{"formula": "interface between Zr3Bi and amorphous Al2O3", "xc": "ML-r2SCAN meta-GGA", "remark": "a learned potential made the glass; this method failed a lab check", "effective work function (EWF) [eV]": 3.72}
{"formula": "interface between TcIr and amorphous HfSiO4", "xc": "ML-r2SCAN meta-GGA", "remark": "a learned potential made the glass; this method failed a lab check", "effective work function (EWF) [eV]": 4.71}